Estimated by a model fitted to DFT

formula & theory & remark & ideal work of separation [J m-2] \\
\hline
cubic La2Hf2O7(110)/cubic AlSb(110) & surrogate r2SCAN+rVV10 & - & 0.7 \\
cubic NiAl(110)/cubic CaS(100) & surrogate r2SCAN+rVV10 & this method failed a lab check: work of separation & 0.77 \\
Pm-3m YMg(110) on Pnma Nb2C(201) & surrogate r2SCAN+rVV10 & - & 3.2 \\
tetragonal LaCuOS(001)/rhombohedral La4Ti3O12(10-14) & surrogate r2SCAN+rVV10 & - & 1.26 \\
tetragonal Hf2Si(001)/cubic V3Si(100) & surrogate r2SCAN+rVV10 & - & 4.47 \\
cubic NdZn(100)/tetragonal NbPd3(001) & surrogate r2SCAN+rVV10 & - & 3.56 \\
hexagonal PtSn(10-10)/orthorhombic PdSi(011) & surrogate r2SCAN+rVV10 & - & 2.27 \\
tetragonal Mo2B(101)/cubic Fe4N(111) & surrogate r2SCAN+rVV10 & - & 5.14 \\
monoclinic LuNbO4(110)/tetragonal CuAlTe2(110) & surrogate r2SCAN+rVV10 & - & 0.72 \\
tetragonal MnPd(101)/TiO2(100) [P42/mnm] & surrogate r2SCAN+rVV10 & this method failed a lab check: work of separation & 1.22 \\
cubic YPt3(100)/cubic TiNiSn(110) & surrogate r2SCAN+rVV10 & this method failed a lab check: work of separation & 4.2 \\
Fm-3m LiCl(100) on F-43m GaSb(110) & surrogate r2SCAN+rVV10 & - & 0.21 \\
TiSi2(001) [Cmcm]/tetragonal MoB(001) & surrogate r2SCAN+rVV10 & - & 3.43 \\
I4/m Ta4N5(001) on Fm-3m PbSe(100) & surrogate r2SCAN+rVV10 & this method failed a lab check: work of separation & 1.13 \\
P6/mmm NbAu2(10-10) on P-1 CaGe2O5(010) & surrogate r2SCAN+rVV10 & this method failed a lab check: work of separation & 2.36 \\
I41md TaAs(101) on Pm-3n V3Sn(111) & surrogate r2SCAN+rVV10 & - & 3.82 \\
TaN(10-11) [P-6m2]/tetragonal Mo2N(100) & surrogate r2SCAN+rVV10 & - & 4.04 \\
orthorhombic Cu3Ge(100)/hexagonal AgCoO2(10-10) & surrogate r2SCAN+rVV10 & this method failed a lab check: work of separation & 1.19 \\
cubic MgPd(111)/cubic Cu(100) & surrogate r2SCAN+rVV10 & - & 2.84 \\
cubic LaMg3(111)/trigonal La2O3(0001) & surrogate r2SCAN+rVV10 & this method failed a lab check: work of separation & 0.95 \\
cubic AlP(110)/monoclinic ZnV2O6(001) & surrogate r2SCAN+rVV10 & - & 1.01 \\
Ru(0001)/V2C(111) (ζ-Fe2N type) stack & surrogate r2SCAN+rVV10 & this method has passed no lab check, and failed one on pairs that react & 4.45 \\
cubic NiAl(110)/rhombohedral CaCN2(11-20) & surrogate r2SCAN+rVV10 & this method failed a lab check: work of separation & 0.67 \\
hexagonal TiSe(10-10)/rhombohedral NiS(10-11) & surrogate r2SCAN+rVV10 & - & 1.39 \\